Within ML-r²SCAN+U, BaPb2F6 (Immm) is found to have a C33 of 97 GPa.

Sr2NbIr4Ge3 (P-4m2) was studied in ML-DFT (r2SCAN), where its C33 equals 209 GPa.

La6Co2O2Br (C2/m) was studied in ML-DFT (r2SCAN), where its C33 equals 75 GPa.

Within ML-DFT (r2SCAN), PuH2CV2O6 (C2/m) is found to have a C33 of 184 GPa.

La8Y5Si2Te2S5 (P-4m2) was studied in ML-r²SCAN+rVV10, where its C33 equals 130 GPa.

Within ML-DFT (r2SCAN), Sc3Co8Pt3Rh2 (P4/mmm) is found to have a C33 of 239 GPa.

Within ML-DFT (r2SCAN), Ni2YAl2 (P63/mmc) is found to have a C33 of 178 GPa.

SnTe3 (Pnma) was studied in ML-r²SCAN+rVV10, where its C33 equals 37 GPa.

Sc4MgPtIr2 (Cm) was studied in ML-DFT (r2SCAN), where its C33 equals 174 GPa.

Within ML-r²SCAN+U, Cu4Ge9O20 (I41/a) is found to have a C33 of 278 GPa.

SrAuGe (P63/mmc) was studied in ML-DFT (r2SCAN), where its C33 equals 63 GPa.

Ti4ZnGe3O15 (P31m) was studied in ML-DFT (r2SCAN), where its C33 equals 263 GPa.

Within ML-DFT (r2SCAN), Ta4Ir5Rh (P1) is found to have a C33 of 491 GPa.

YMgTl (I4/mmm) was studied in ML-DFT (r2SCAN), where its C33 equals 104 GPa.

Within ML-r²SCAN+U, PbFeSnCl6 (C2) is found to have a C33 of 34 GPa.

Within ML-DFT (r2SCAN), zircon-type yttrium vanadate is found to have a C33 of 322 GPa.